{"formula": "melt-quenched amorphous Se0.53Ge0.33P0.07Te0.07", "xc": "ML-DFT-r2SCAN", "remark": "a learned potential made the glass", "ε(0)": 11.8}
{"formula": "melt-quenched amorphous Ge0.54Mg0.46O1.54", "xc": "ML-DFT-r2SCAN", "remark": "a learned potential made the glass", "ε(0)": 9.2}
{"formula": "melt-quenched amorphous Al0.33B0.31Li0.22Si0.14O1.35", "xc": "ML-DFT-r2SCAN", "remark": "a learned potential made the glass", "ε(0)": 5.85}
{"formula": "melt-quenched amorphous Al0.58Si0.19Ti0.12Hf0.11O1.71", "xc": "ML-DFT-r2SCAN", "remark": "a learned potential made the glass", "ε(0)": 9.8}
{"formula": "melt-quenched amorphous B0.87Ti0.13O1.57", "xc": "ML-DFT-r2SCAN", "remark": "a learned potential made the glass", "ε(0)": 4.69}
{"formula": "melt-quenched amorphous Se0.57Sb0.23As0.2", "xc": "ML-DFT-r2SCAN", "remark": "a learned potential made the glass", "ε(0)": 19.2}
{"formula": "amorphous Al65Hf20Si15 oxide", "xc": "ML-DFT-r2SCAN", "remark": "a learned potential made the glass", "ε(0)": 9.7}
{"formula": "amorphous Ni97Al3 oxynitride with 18% N", "xc": "ML-DFT-r2SCAN", "remark": "a learned potential made the glass", "ε(0)": 13.4}
{"formula": "a-Nb2O5–WO3–Ta2O5–TiO2 (35.3 mol% Nb2O5, 30.9 mol% WO3, 11.8 mol% Ta2O5, 22.1 mol% TiO2)", "xc": "ML-DFT-r2SCAN", "remark": "a learned potential made the glass", "ε(0)": 19.3}
{"formula": "amorphous Ta92Sr8 oxide", "xc": "ML-DFT-r2SCAN", "remark": "a learned potential made the glass", "ε(0)": 18.8}
{"formula": "melt-quenched amorphous Ti0.71Hf0.29Ox", "xc": "ML-DFT-r2SCAN", "remark": "a learned potential made the glass", "ε(0)": 26.8}
{"formula": "amorphous Si93B7 oxide", "xc": "ML-DFT-r2SCAN", "remark": "a learned potential made the glass", "ε(0)": 3.70}